Estimates, from a fitted model

Table. ML-estimated Young's modulus [GPa].
ZrNiGa | 200
Al1.388Ga1.388Ni5.149Hf0.072O0.003 | 200
Gd2HfLa6O14 | 150
Ti0.36Ta0.43V0.1785Nb0.0315C (Fm-3m) | 503
Sc0.09Nb0.91B2 | 526
mu-Co7Ta6 | 270
Nb0.6Hf0.4C0.87 | 440
ZrTaVPtC5N | 290
Ta0.6V0.4C | 503
Sc0.5Yb1.5Si2O7 (C2/m) | 200
Li2Zr3C2N3 | 270
Ir0.8Rh0.2 | 504
CuCdSnSe3 (F-43m) | 48
beryllium selenate (BeSeO4) | 67
Fe0.8Pt0.2B | 310
Er3Mg2Sb2 | 90